Machine-learning estimates, not calculations

RbTmO2(10-14) on a copper germanium sulfide (010) substrate; estimated r2SCAN+rVV10; interface separation energy 0.8 J/m²
nickel(001) bonded to rock salt-structured zirconium carbide (001); estimated r2SCAN+rVV10 (remark: this method has passed no lab check, and failed one on pairs that react); work of interfacial separation per unit area 3.3 J/m²
Ir2Si(001) on a Pd3B(001) substrate; estimated r2SCAN+rVV10; interface separation energy 3.9 J/m²
cubic lanthanum(111) on a magnesium selenide (100) substrate; estimated r2SCAN+rVV10 (remark: this method failed a lab check: work of separation); interface separation energy 1.2 J/m²
P63/mmc Ti2GaN(0001) on Fm-3m CdF2(111); estimated r2SCAN+rVV10 (remark: this method failed a lab check: work of separation); interface separation energy 3.4 J/m²
V(110) on LaAlO3(10−14) (rhombohedral perovskite structure); estimated r2SCAN+rVV10 (remark: this method failed a lab check: a work of adhesion's change between two substrates); work of interfacial separation per unit area 2.4 J/m²
Fm-3m Rh(110) on Fm-3m Co(111); estimated r2SCAN+rVV10; interface separation energy 4.4 J/m²
Fm-3m Pd(100) on Fm-3m PbS(100); estimated r2SCAN+rVV10 (remark: this method failed a lab check: work of separation); interface separation energy 2.1 J/m²
Sr3P4(100) on a cubic cadmium sulfide (110) substrate; estimated r2SCAN+rVV10; interface separation energy 0.8 J/m²
vanadium diboride (10-11) on a strontium zinc oxide (001) substrate; estimated r2SCAN+rVV10 (remark: this method failed a lab check: work of separation); interface separation energy 1.6 J/m²
PtSb(10-10) on a trinickel diselenide (10-11) substrate; estimated r2SCAN+rVV10; interface separation energy 1 J/m²
zirconium diboride (11-20) on a tantalum(100) substrate; estimated r2SCAN+rVV10; interface separation energy 4.5 J/m²
rhodium silicide (110) on a Pd3S(110) substrate; estimated r2SCAN+rVV10; interface separation energy 3.3 J/m²
molybdenum(110) on a thallium indium diselenide (100) substrate; estimated r2SCAN+rVV10 (remark: this method failed a lab check: work of separation); interface separation energy 2.1 J/m²
CuPd(110) bonded to boron nitride (110) (zinc blende type); estimated r2SCAN+rVV10 (remark: this method failed its lab check); work of interfacial separation per unit area 1.6 J/m²
iridium oxide (110) on a beryllium oxide (11-20) substrate; estimated r2SCAN+rVV10 (remark: this method failed a lab check: work of separation); interface separation energy 0.9 J/m²
R3m MoS2(0001) on Cmcm DyCl3(001); estimated r2SCAN+rVV10; interface separation energy 0.2 J/m²
Ni3Ge(111) on a cesium(110) substrate; estimated r2SCAN+rVV10; interface separation energy 1.1 J/m²
CuAu3(110) on a Ba3As2O8(0001) substrate; estimated r2SCAN+rVV10 (remark: this method failed a lab check: work of separation); interface separation energy 0.7 J/m²
iridium(110) on a Ca3SnO(100) substrate; estimated r2SCAN+rVV10 (remark: this method failed a lab check: work of separation); interface separation energy 2.1 J/m²
titanium diantimonide (101) on an indium germanate (111) substrate; estimated r2SCAN+rVV10 (remark: this method failed a lab check: work of separation); interface separation energy 1.5 J/m²
PdCoO2(0001) on a CoSn(20-21) substrate; estimated r2SCAN+rVV10; interface separation energy 4 J/m²
P63/mmc Ru(0001) on Cmc21 Zn2PN3(100); estimated r2SCAN+rVV10 (remark: this method failed a lab check: work of separation); interface separation energy 1.9 J/m²
Fm-3m CeO2(111) on C2/c Bi2Ti4O11(201); estimated r2SCAN+rVV10; interface separation energy 1.1 J/m²